Estimated by a model fitted to DFT

crystal, space group, system, theory, remark, result
α-Al2O3, R-3c, Fe substituting for Al neighboring C at an interstitial site, ML-estimated HSE06, shallow levels aren't counted, transition level above valence band (-2/-3) 6.07 eV
monoclinic HfO2, P21/c, F substituting for O neighboring Fe substituting for Hf, ML-predicted HSE06, shallow levels aren't counted, transition level above valence band (+1/0) 0.81 eV
α-quartz SiO2, P3221, B substituting for Si neighboring Nb substituting for Si, ML-estimated HSE06, shallow levels aren't counted, transition level above valence band (-1/-2) 7.07 eV
hexagonal La2O3, -, F substituting for O neighboring Ni at an interstitial site, surrogate HSE06, shallow levels aren't counted, transition level above valence band (-2/-3) 5.1 eV
wurtzite GaN, P63mc, Al substituting for Ga neighboring Na substituting for Ga, estimated HSE06, shallow levels aren't counted, transition level above valence band (-1/-2) 1.13 eV
wurtzite ZnO, P63mc, Ga substituting for O neighboring Ga substituting for Zn, ML-predicted HSE06, shallow levels aren't counted, transition level above valence band (+4/+2) 0.46 eV
m-ZrO2, -, S substituting for O neighboring Zn substituting for Zr, ML-predicted HSE06, shallow levels aren't counted, transition level above valence band (+4/+2) 1.46 eV
β-Ga2O3, -, C substituting for O neighboring Fe at an interstitial site, ML-HSE06, shallow levels aren't counted, transition level above valence band (+6/+5) 1.44 eV
c-In2O3, -, Be substituting for In neighboring C substituting for O, surrogate HSE06, shallow levels aren't counted, transition level above valence band (+5/+3) 1.94 eV
BN, F-43m, C on N's site next to Hf on B's site, surrogate HSE06, shallow levels aren't counted, transition level above valence band (+1/0) 0.47 eV
wurtzite AlN, P63mc, Ga substituting for Al neighboring Co at an interstitial site, ML-HSE06, shallow levels aren't counted, transition level above valence band (+3/+2) 0.16 eV
sinoite (Si2N2O), -, Se substituting for N neighboring C at an interstitial site, ML-estimated HSE06, shallow levels aren't counted, transition level above valence band (+3/+2) 0.34 eV
diamond cubic Si, Fd-3m, N on Si's site next to Sc on Si's site, ML-predicted HSE06, shallow levels aren't counted, transition level above valence band (0/-1) 1.03 eV
cubic diamond (C), -, substitutional B neighboring Cl at an interstitial site, ML-HSE06, shallow levels aren't counted, transition level above valence band (+1/0) 0.03 eV
zinc-blende GaAs, F-43m, Ti on Ga's site next to interstitial F, estimated HSE06, shallow levels aren't counted, transition level above valence band (0/-1) 1.05 eV
ordered Hf0.5Zr0.5O2, Pc, "In substituting for Zr neighboring Co at an interstitial site, an ordered alloy", ML-estimated HSE06, shallow levels aren't counted, transition level above valence band (-1/-2) 5.01 eV
2H-WSe2, -, Ti substituting for W neighboring Fe at an interstitial site, ML-HSE06, shallow levels aren't counted, transition level above valence band (+1/0) 0.13 eV
4H-SiC, P63mc, As on Si's site next to Mg on C's site, estimated HSE06, shallow levels aren't counted, transition level above valence band (+2/+1) 0.46 eV
ZnGaInO4, P2/m, "P substituting for In neighboring a missing O atom, an ordered alloy", ML-predicted HSE06, shallow levels aren't counted, transition level above valence band (+2/0) 2.81 eV
zinc-blende GaSb, F-43m, Re substituting for Ga neighboring Fe at an interstitial site, ML-predicted HSE06, shallow levels aren't counted, transition level above valence band (+2/+1) 0.14 eV